Output of a DFT surrogate

When a neutral vacant Te site (Va_Te) in CrNbTe4 (Pbcn, #60) (tellurium-rich environment) is calculated with ML-r2SCAN, the formation enthalpy is 1.96 eV.
When orthorhombic perovskite NdScO3(001) on top of orthorhombic KCuO2(110) is calculated with ML-r2SCAN+rVV10 with HSE06 band edges (remark: 4f levels left out), the valence band offset ΔEv (positive if lower in KCuO2) is 0.70 eV.
When cubic VH2(111) on a trigonal BiPO4(10-10) substrate is calculated with ML-r2SCAN+rVV10 (remark: this method failed a lab check), the work of separation (WoS) is 0.59 J m-2.
When NpOZr (P4/nmm) is calculated with ML-r2SCAN, the elastic shear modulus is 63 GPa.